Output of a DFT surrogate for possibly hypothetical materials

ML-DFT (r2SCAN) run on Ta6RhPd [Pm-3], (111) surface finished: E_vac − E_F = 3.90 eV
ML-r2SCAN+rVV10 run on Al(110)/monolayer WSSe (Se side down) finished: unrelaxed interfacial cleavage energy = 0.48 J/m2
ML-r2SCAN+U run on monoclinic La₂P₄O₁₃ [P2₁/c, monoclinic], (11-1) facet finished: ionization energy = 7.64 eV
ML-hybrid DFT (HSE06) run on monoclinic Cs₂ZrTe₃ [C2/m, monoclinic] finished: formation enthalpy = -1.20 eV atom⁻¹
ML-DFT (r2SCAN) run on monoclinic Y₆AsSe₅ [C2/m, monoclinic] finished: formation enthalpy = -2.02 eV atom⁻¹
ML-DFT (r2SCAN) run on interface between ZrGe₂ and Ga₂AsSb(001) finished: interface energy per unit area = 0.25 J/m2
ML-r2SCAN+rVV10 run on orthorhombic ThTiC₂ [Pnma, orthorhombic], (001) facet finished: E_vac − E_F = 3.62 eV
ML-DFT (r2SCAN) run on orthorhombic In₆CuAg₅ [Cmmm, orthorhombic] finished: estimated band gap = 0.00 eV